Learned estimates of DFT results for known or invented materials (not calculations):

According to ML-DFT-r2SCAN, the Hf-Al-Ni-Pd compound Hf₂AlNi₅Pd₅ (P4/mmm) has a Drude plasma frequency of 2.91 eV.
At the ML-DFT-r2SCAN level, ZrTi₂PdO (zirconium titanium palladium oxide) (I4/mcm) shows a Drude plasma frequency of 2.83 eV.